Provenance: each value below was estimated by a machine-learned model emulating the named method, and none was calculated or measured. Some random noise has been added.

If ML-r2SCAN+rVV10 is used for the NiAl(110)/Hf-ended orthorhombic perovskite-type SrHfO3(101) junction incorporating 1.5 atoms of P per square nanometre (remark: this method failed a lab check: a work of adhesion's change between two substrates), the resulting relaxed work of separation is 0.9 J/m2.
For In occupying one Ge site where YC2 meets Ge(111) (remark: an idealized interface), ML-r2SCAN gives the segregation energy per atom (most stable interface position minus a position inside the semiconductor) as about -1.3 eV.
The attachment energy (one extra neutral interstitial joining a neutral cluster, positive if bound) for the dopant-decorated vacancy Te2V in Si after capturing interstitial Au, according to ML-HSE06, is 3.5 eV.
With ML-HSE06, the complex binding energy (sum of the two neutral formation energies minus that of the neutral pair) for cuprite Cu2O with a single Hf atom replacing Cu sitting right next to Si at a site normally held by O is 1.33 eV.
This section concerns a vacancy decorated with three Sn on adjacent substitutional sites in silicon, whose total association energy (energy released when the vacancy and all dopants come together, all species neutral) in ML-HSE06 is 2.8 eV.
With the ML-HSE06 functional, the neutral-pair binding energy (positive when the pair is more stable than its separate neutral parts) for the nearest-neighbour configuration of Ge on the Sn sublattice and the W interstitial in SnO2 works out to 1.29 eV.
What does ML-HSE06 give for the pair stabilization energy (energy saved by combining two neutral defects into a neutral complex) of a single O interstitial adjacent to S at a site normally held by O in SnO? -0.28 eV.
The interstitial trapping energy (energy before capture minus energy after, neutral charge states throughout) obtained with ML-HSE06 for an interstitial Al atom trapped by the dopant-decorated vacancy MgV in Si (Fd-3m) is about 3.7 eV.
As for an interstitial Cu atom directly beside one S atom in an interstitial position in rutile TiO2, the defect binding energy (pair and separate parts all uncharged, positive means bound) with ML-HSE06 comes out at 1.2 eV.
The entry for W(110) in contact with Hf-ended orthorhombic perovskite-type SrHfO3(101) across an interface containing 3.0 atoms/nm² of S (remark: not checked against measurements) records the ML-r2SCAN relaxed work of separation (cost per unit area of detaching the film, with the impurity on the more favourable face) as about 0.2 J/m2.
For the first-neighbour pair formed by Si substituting for Te and the P-on-Te substitution in zinc-blende ZnTe (remark: all defects neutral), the ML-HSE06 defect-pair binding energy is 0.0 eV.
The predicted binding energy (energy released when two neutral defects form a neutral pair) for a pair of adjacent defects in rock-salt MgO comprising an extra S atom between lattice sites and a single H interstitial, using ML-HSE06, is 4.1 eV.
With ML-HSE06, the binding energy (energy released when two neutral defects form a neutral pair) for F at a site normally held by O in the first coordination shell of a vacant O site in orthorhombic Si2N2O is about 1.10 eV.
Turning to the La vacancy adjacent to a single Cl interstitial in La2O3 (P-3m1) (remark: all defects neutral), the ML-HSE06 binding energy amounts to about 1.8 eV.
For a single Zn atom replacing La immediately neighbouring an interstitial Li atom in La2O3 (P-3m1), ML-HSE06 gives the binding energy (neutral pair relative to its separate neutral parts, positive if bound) as 4.6 eV.
Next is S on the Si sublattice at the plane of contact between amorphous Ga0.9Al0.1O1.5 and Si(001) (remark: an idealized interface; a learned potential made the glass), where ML-r2SCAN puts the segregation energy (minimum dopant energy over interface sites minus its energy within the semiconductor) at -1.9 eV.
When interstitial B as a nearest neighbour of a single Hf interstitial in SiC (P63mc) is treated with ML-HSE06, the binding energy (separated minus paired, all defects neutral) is about 2.2 eV.
Property: relaxed interfacial work of separation; system: Sn(100)/Al2O3(100) (β-gallia structure) with H at a coverage of 1.30 ML between film and substrate (remark: not checked against measurements); ML-r2SCAN value: 0.01 J/m².
